Surrogate-model predictions

{"compound": "Al(001) coating on ζ-Fe2N-structured W2C(101)", "method": "estimated r2SCAN+rVV10", "remark": "this method has passed no lab check, and failed one on pairs that react", "interfacial cleavage energy [J m⁻²]": 3.69}
{"compound": "Fd-3m LuRh2(111) on Fd-3m LaRh2(111)", "method": "estimated r2SCAN+rVV10", "work of separation (WoS) [J m⁻²]": 4.17}
{"compound": "Cmmm Ta5B6(010)/P-421m AgYTe2(001) interface", "method": "estimated r2SCAN+rVV10", "remark": "this method failed a lab check: work of separation", "work of separation (WoS) [J m⁻²]": 1.12}
{"compound": "Fm-3m Pt(111)/P63/mmc LiO(0001) interface", "method": "estimated r2SCAN+rVV10", "remark": "this method failed a lab check: work of separation", "work of separation (WoS) [J m⁻²]": 1.16}